Estimated by a model fitted to DFT

Calculations on Mg on Si's site next to interstitial Co in 4H-SiC (P63mc) with ML-estimated HSE06 (remark: shallow levels aren't counted) yield a +2/+1 transition level relative to the CBM (downward) of 3.04 eV.